formula, symmetry, system, method, γ_surf [J m-2]
La₃As₂S, Immm, (010) surface plane, ML-r2SCAN+rVV10, 0.79
LiCd₂GaO₄, I4̄2m, (101) surface plane, ML-DFT (r2SCAN), 1.10
Hf₃C₂N, Immm, (110) surface plane, ML-DFT (r2SCAN), 1.86
MgMnAs2O7, P21/c, (010) surface, ML-DFT (r2SCAN), 0.73
LaPr₇W₈N₂₄, R3c, (112̄0) surface plane, ML-DFT (r2SCAN), 1.57
MgPt₂Zn₂, C2/m, (001) surface plane, ML-DFT (r2SCAN), 1.13
BeAl₇Ga₂AgAs₁₀, P1̄, (001) surface plane, ML-DFT (r2SCAN), 0.71
Ti₈GeBi₂, C2/m, (401) surface plane, ML-DFT (r2SCAN), 1.33
zinc(II) nitrate, P2₁/c, (001) surface plane, ML-r2SCAN+U+rVV10, 0.38
Li₃₂Hf₁₆SbN₃₁, P3m1, (101̄0) surface plane, ML-DFT (r2SCAN), 1.18
Co₃Ni₂CuTe₂, P3m1, (101̄2) surface plane, ML-DFT (r2SCAN), 0.46
Li2HgGeSe4, I-4, (101) surface, ML-DFT (r2SCAN), 0.34
Cu₂NaGaS₄, I4̄2m, (102) surface plane, ML-DFT (r2SCAN), 0.42
MgNi₂Pd, P4/mmm, (001) surface plane, ML-DFT (r2SCAN), 1.74
Sn₃TeSe₂, P3m1, (011̄4) surface plane, ML-r2SCAN+rVV10, 0.36
Zn₂OsPd₂Pt₂, I4₁/amd, (001) surface plane, ML-DFT (r2SCAN), 1.52